According to ML-r2SCAN with HSE06 band edges, ZrCr$_2$/Ga$_2$AsP(001) (remark: this method failed a lab check) has an electron barrier of 0.91 eV.